# Properties predicted by machine learning for real and hypothetical materials (not first-principles results)

According to ML-RPBE, the (101) surface of Ba2InGe2As2Au in Pnma has an OH adsorption energy (RPBE) of -0.79 eV.
According to ML-r2SCAN+rVV10, C4H4BrNaN2O3 in P2_1/c has a m_e* of 9.3 m_0.